These calculated values have been blurred a little, so none is exact.

The metastable transition level above valence band (0/-1) obtained with approximate DFT-r2SCAN for a vacancy of Y next to interstitial H in cubic Y2O3 (Ia-3) is about 1.3 eV.
The value we adopt for the approximate DFT-HSE06 energy relative to the main interface site (in place of As, in the fourth atomic layer of GaAs) of Bi in place of As at the interface of Al0.25Ga0.75As on GaAs(001) (1.56×10¹⁴ per cm²) is -0.05 eV.
Estimated segregation energy (from the interior of Ge) for Bi in place of Ge or Si at the interface of Ge on Si(001) (1.69×10¹⁴ per cm²) (approximate DFT-HSE06): -0.07 eV.
The approximate r2SCAN+rVV10 with HSE06 band edges value of the hole barrier from the lower sheet into the upper for a SnSe2/ZrNBr heterobilayer (remark: this method failed a lab check: barrier for holes) is about -0.96 eV.
For vacancy-mediated Si diffusion on the Al sublattice in θ-alumina (2- charge state), the migration barrier (along [0 1 0]) at the approximate DFT-HSE06 level of theory is about 3.53 eV.
For the Cl_O-Hf_Zr complex in baddeleyite (zirconia), we find the approximate DFT-HSE06 binding energy (positive if they attract) (Fermi level at the conduction band's bottom) to be about 0.15 eV.
The predicted segregation energy (from the interior of Ge) for the Si0.5Ge0.5/Ge(001) heterojunction with an interfacial Ge or Si atom replaced by Sn (0.78×10¹⁴/cm²) (remark: the alloy is an ordered stand-in), using approximate DFT-r2SCAN, is about -0.06 eV.
The table lists the approximate DFT-HSE06 transition level above valence band (-1/-2) for C on N's site next to Zn on Al's site in wurtzite AlN (P63mc) as about 2.99 eV.
With approximate DFT-HSE06, the transition level below conduction band (0/-1) for the Ca_Al-Y_Al complex in wurtzite aluminum nitride is 4.5 eV.
System: vacancy-mediated O diffusion on the Si sublattice in 3C-silicon carbide (neutral charge state, unpaired electrons: 2) (remark: The search reached its limit of time before it had tried every likely hop, so a lower path is likelier than usual; In r2SCAN the search met a form with two or more host atoms on other elements' sites, 4.7 eV under the path's top; The r2SCAN search in 128 sites also met a path whose top is at only about 6.1 eV; If the spin changes on the way, to 0 unpaired electrons, the barrier in r2SCAN could be as low as 4.90 eV, or lower if opposite spins part; If the spin changes on the way, to 0 unpaired electrons, the barrier in HSE06 could be as low as 5.23 eV, or lower if opposite spins part; In r2SCAN, in the smaller cell, this record's own spin lies at only 5.03 eV at the highest saddle of the path with 0 unpaired electrons); functional: approximate DFT-r2SCAN; migration barrier (in all three dimensions): 7.2 eV.
The transition level above valence band (0/-1) that approximate DFT-HSE06 assigns to the Be_Ga-Ti_Ga complex in beta-gallium oxide (C2/m, monoclinic) is 3.8 eV.
Based on approximate DFT-r2SCAN, the lowest energy found relative to the nearest pair (charge 0, 4.33 Å apart) for the As_Ge-N_O complex in rutile germanium dioxide (P4_2/mnm, tetragonal) is estimated at 0.5 eV.
If approximate DFT-HSE06 is used for the La_Hf-V_O complex in baddeleyite-type hafnium oxide, the resulting binding energy (positive if they attract) (Fermi level at mid-gap) is 1.36 eV.
With exchange and correlation described by approximate DFT-HSE06, the metastable transition level below conduction band (-1/-2) for the N_O-W_Hf complex in HfZrO4 (HZO) (Pc, monoclinic, atomically ordered alloy) (remark: a level of N_O–W_Hf may be missing) is about 0.6 eV.
Turning to the C-doped Ru (11-23) GB (interstitial site 2), the approximate r2SCAN (Ansatz, on a learned potential's structure, mesh ang: 32) segregation energy per defect amounts to -1.09 eV.
Our approximate r2SCAN with HSE06 band edges estimate of the hole barrier for Ta2Si deposited on Si(111), with Li segregated at the interface (remark: this method failed its lab check) is about 0.44 eV.
